ML estimates for materials that may not exist (not simulated directly):

ML-r2SCAN meta-GGA run on CeZn11 (I41/amd), (100) surface finished: work function = 3.9 eV
ML-r2SCAN meta-GGA run on (301)-oriented InCuPd surface (I4/m) finished: work function = 4.5 eV
ML-r2SCAN meta-GGA run on (21-31)-oriented ThRu3C2 surface (P6/mmm) finished: work function = 3.8 eV
ML-r2SCAN meta-GGA run on (021)-oriented Y2MnFe2 surface (Pmmn) finished: work function = 3.1 eV
ML-r2SCAN meta-GGA run on (10-10)-oriented HfAl surface (P3m1) finished: work function = 4.1 eV
ML-r2SCAN meta-GGA run on (01-12)-oriented ZrTa7TiSi7Rh14 surface (R-3m) finished: work function = 4.4 eV
ML-r2SCAN meta-GGA run on RbBa3N2 (Cmcm), (130) surface finished: work function = 2.1 eV
ML-r2SCAN meta-GGA run on (221)-oriented ScTaAl2 surface (P4/mmm) finished: work function = 3.8 eV
ML-r2SCAN meta-GGA run on (10-10)-oriented Sr3Ag4 surface (P63mc) finished: work function = 2.6 eV
ML-r2SCAN meta-GGA run on Mn2AlGe2 (P21/m), (100) surface finished: work function = 4.5 eV
ML-r2SCAN meta-GGA run on Sc3Au2Zn2 (Cmmm), (100) surface finished: work function = 3.9 eV
ML-r2SCAN meta-GGA run on Cr3Tc2C4 (P63/mmc), (11-21) surface finished: work function = 4.6 eV